Mo3Ru2 (R-3c), (11-23) surface
functional: ML-RPBE
DFT-RPBE adsorption energy E_ads of O: -1.37 eV

TaB₆ (R-3m), (0001) surface plane
functional: ML-r2SCAN
meta-GGA (r2SCAN) adsorption energy for *N: -0.96 eV

CaRhGa (P4/nmm), (001) surface plane
functional: ML-r2SCAN
meta-GGA (r2SCAN) adsorption energy for *H: -0.26 eV

Y₅Sn₃B (P6₃/mcm), (0001) surface plane
functional: an ML model of the study of adsorption in HSE06 (starting from r²SCAN's structures)
HSE06 ΔE_ads(H): -1.06 eV

Ta₂Fe₃GaAs (P2₁/m), (012) surface plane
functional: an ML model of the study of adsorption in HSE06 (starting from r²SCAN+rVV10's structures)
HSE06 ΔE_ads(O): -1.82 eV

Sr₃PdO (Pm-3m), (100) surface plane
functional: ML-r2SCAN
ΔE_ads(H₂O) at the r²SCAN level: -0.88 eV

Hf₂TiC₃ (Pmmn), (001) surface plane
functional: ML-r2SCAN
ΔE_ads(OH) at the r²SCAN level: -0.10 eV

V6SiN7 (R-3m), (01-15) surface
functional: an ML model of the study of adsorption in HSE06+D4 (starting from r²SCAN's structures)
E_ads of CO (HSE06+D4): -1.99 eV

Ga4SiSb3 (P-43m), (110) surface
functional: ML-RPBE
DFT-RPBE adsorption energy E_ads of H: -0.23 eV

MoIrPt₂ (I4/mmm), (112) surface plane
functional: ML-RPBE
DFT-RPBE adsorption energy E_ads of N: -0.35 eV

RhCo3Al2 (P4/mmm), (110) surface
functional: an ML model of the study of adsorption in HSE06+D4 (starting from r²SCAN's structures)
E_ads of CO (HSE06+D4): -2.29 eV

CeGeO₄ (cerium(IV) germanate) (I4₁/a), (001) surface plane
functional: an ML model of the study of adsorption in HSE06+D4 (starting from r²SCAN's structures)
O adsorption energy (HSE06+D4): 3.71 eV

CaNi₂Si (P6₃/mmc), (10-10) surface plane
functional: an ML model of the study of adsorption in HSE06+D4 (starting from r²SCAN+rVV10's structures)
S adsorption energy (HSE06+D4): -2.89 eV

Ba₆AuIn₂ (P2₁/c), (010) surface plane
functional: ML-RPBE
DFT-RPBE adsorption energy E_ads of Cl: -2.86 eV

CuGePtTe (R3m), (0001) surface plane
functional: ML-RPBE
DFT-RPBE adsorption energy E_ads of N: 1.95 eV

Ti₆Pt₅Co₂ (C2/m), (010) surface plane
functional: ML-RPBE
DFT-RPBE adsorption energy E_ads of Cl: -1.96 eV